Machine-learning estimates, not calculations

With ML-predicted r²SCAN, we obtain for In migration by the vacancy mechanism in SiC (F-43m) (3C, on Si's site, paired with a vacancy of Si, charge 0) a migration barrier of 5.8 eV.
With ML-HSE06, we obtain for Co migration by the interstitial mechanism in BN (F-43m) (zinc-blende, charge +1) a migration barrier of 1.79 eV.
With ML-estimated r²SCAN, we obtain for diffusion of interstitial Fe in rhombohedral AlLaO3 (R-3c, #167) (q=+2) a migration barrier of 1.85 eV.
With ML-estimated r²SCAN, we obtain for Mn migration by the vacancy mechanism in TiSi2 (Fddd) (C54, on Si's site, paired with a vacancy of Si) a migration barrier of 1.23 eV.
Calculations on diffusion of interstitial Ta in zinc-blende GaSb (F-43m, #216) (q=0) with ML-HSE06 yield a migration barrier of 1.35 eV.
Calculations on diffusion of interstitial Mo in rutile O2Sn (P4_2/mnm, #136) (q=+6) with ML-predicted HSE06 yield a migration barrier of 1.37 eV.
With ML-r²SCAN, we obtain for diffusion of interstitial Cr in β-N4Si3 (P6_3/m, #176) (q=0) a migration barrier of 0.46 eV.
Calculations on diffusion of interstitial Ga in rhombohedral LiO3Ta (R3c, #161) (q=+1) with ML-estimated r²SCAN yield a migration barrier of 1.21 eV.
Calculations on the Ca–vacancy pair moving on the N sublattice in rock-salt NTi (Fm-3m, #225) with estimated r²SCAN yield a migration barrier of 3.87 eV.
With ML-r²SCAN, we obtain for diffusion of interstitial Ag in monoclinic O2Zr (P2_1/c, #14) (q=0) a migration barrier of 2.01 eV.
Calculations on diffusion of interstitial Mo in zinc-blende AsB (F-43m, #216) (q=0) with ML-estimated r²SCAN yield a migration barrier of 1.85 eV.
Calculations on diffusion of interstitial Ba in zinc-blende AsGa (F-43m, #216) (q=+2) with surrogate r²SCAN yield a migration barrier of 1.32 eV.
Calculations on diffusion of interstitial Ag in polar orthorhombic HfO2 (Pca2_1, #29) (q=-1) with ML-estimated r²SCAN yield a migration barrier of 1.12 eV.
Calculations on the Se–vacancy pair moving on the Ti sublattice in rock-salt CTi (Fm-3m, #225) with surrogate r²SCAN yield a migration barrier of 4.98 eV.
Calculations on Br migration by the interstitial mechanism in YOF (R-3m) (rhombohedral, charge -1) with ML-r²SCAN yield a migration barrier of 1.24 eV.
Calculations on diffusion of interstitial Cl in bulk 2H-MoS2 (P6_3/mmc, #194) (q=+1) with ML-estimated r²SCAN yield a migration barrier of 0.75 eV.
Calculations on diffusion of interstitial Si in zinc-blende AlAs (F-43m, #216) (q=0) with estimated HSE06 yield a migration barrier of 0.99 eV.
With surrogate r²SCAN, we obtain for C migration by the interstitial mechanism in In2O3 (Ia-3) (bixbyite, charge -2) a migration barrier of 1.97 eV.
Calculations on Co migration by the interstitial mechanism in GeO2 (P3121) (α-quartz, charge +1) with ML-estimated HSE06 yield a migration barrier of 0.27 eV.
Calculations on Ar migration by the interstitial mechanism in ZnO (P63mc) (wurtzite, charge 0) with ML-HSE06 yield a migration barrier of 0.85 eV.
Calculations on diffusion of interstitial Bi in rutile O2Ti (P4_2/mnm, #136) (q=+3) with estimated HSE06 yield a migration barrier of 1.62 eV.
With ML-estimated r²SCAN, we obtain for diffusion of interstitial Ar in zircon-type HfO4Si (I4_1/amd, #141) (q=0) a migration barrier of 0.15 eV.
Calculations on Zn migration by the interstitial mechanism in Si2N2O (Cmc21) (orthorhombic, charge +1) with estimated HSE06 yield a migration barrier of 0.41 eV.
With ML-r²SCAN, we obtain for Bi migration by the interstitial mechanism in La2O3 (P-3m1) (hexagonal, charge +1) a migration barrier of 0.82 eV.
Calculations on Cd migration by the vacancy mechanism in GaN (P63mc) (wurtzite, on Ga's site, paired with a vacancy of Ga, charge -3) with estimated HSE06 yield a migration barrier of 2.26 eV.
With surrogate r²SCAN, we obtain for W migration by the interstitial mechanism in InP (F-43m) (zinc-blende, charge +1) a migration barrier of 1.16 eV.
Calculations on the Mo–vacancy pair moving on the Ga sublattice in β-Ga2O3 (C2/m, #12) (q=0) with estimated r²SCAN yield a migration barrier of 2.66 eV.
With ML-r²SCAN, we obtain for the K–vacancy pair moving on the Ta sublattice in WC-type NTa (P-6m2, #187) a migration barrier of 3.85 eV.
With ML-predicted r²SCAN, we obtain for the Nb–vacancy pair moving on the Si sublattice in diamond-cubic Si (Fd-3m, #227) (q=0) a migration barrier of 2.08 eV.
With ML-estimated r²SCAN, we obtain for the In–vacancy pair moving on the N sublattice in rock-salt NZr (Fm-3m, #225) a migration barrier of 4.2 eV.
Calculations on diffusion of interstitial Fe in zinc-blende SeZn (F-43m, #216) (q=0) with ML-estimated HSE06 yield a migration barrier of 0.54 eV.
With surrogate r²SCAN, we obtain for the C–vacancy pair moving on the Ru sublattice in hcp Ru (P6_3/mmc, #194) a migration barrier of 1.64 eV.